Properties predicted by machine learning for known or invented materials (not first-principles results)

At the ML-HSE06+D3 level, Cu2ZnGeTe3Se [C2/m] shows a predicted band gap of 0.26 eV.